According to ML-DFT-r2SCAN, Fr2LiTlF6 (Fm-3m, No. 225) has a CBM effective mass of 0.7 mₑ.
At the ML-r²SCAN+U level, Ni2AuF6 (P21/c, No. 14) shows a CBM effective mass of 10 mₑ.
At the ML-r²SCAN, without spin-orbit coupling, over all directions level, Ca3ScAlSiS8 (P21/m, No. 11) shows a CBM effective mass of 1.4 mₑ.
At the ML-r²SCAN+rVV10 level, RbGaCl3 (P21/c, No. 14) shows a CBM effective mass of 2.7 mₑ.